Machine-learning estimates for real and hypothetical materials (not calculations):

At the ML-r2SCAN+rVV10 with HSE06 band edges level, Sb replacing Ge (Sb_Ge) in Ge8Te7Se in R3m (defect formation energy minimized over growth conditions) (remark: further charges may be stable) shows a defect formation enthalpy with the Fermi energy at midgap of 0.60 eV.

At the ML-r2SCAN meta-GGA level, Ni2CdO3 in P41 shows an estimated VBM–CBM gap of 0.78 eV.

At the ML-r2SCAN meta-GGA level, largely disordered AgOs/amorphous HfSiO4 (remark: a learned potential made the glass; this method failed a lab check) shows a metal gate effective work function of 4.29 eV.

According to ML-r2SCAN+rVV10, amorphous As18Ge7Te75 (remark: a learned potential made the glass) has a mass density of 5.48 g/cc.

According to ML-r2SCAN with HSE06 band edges, Zr replacing Pa (Zr_Pa) in Pa2O5 in Cm (defect formation energy minimized over growth conditions) (remark: further charges may be stable) has a defect formation enthalpy with the Fermi energy at midgap of 0.17 eV.

According to ML-r2SCAN with HSE06 band edges, O-terminated diamond(100) covered by Rh2Si (remark: this method failed a lab check) has a barrier height Φ_Bn of 3.14 eV.

At the ML-HSE06 hybrid DFT level, Ba2Tl2SiO17 in P-3m1 shows an estimated VBM–CBM gap of 2.30 eV.

At the ML-HSE06 hybrid DFT level, RbKCuAs in P21/m shows an estimated VBM–CBM gap of 1.73 eV.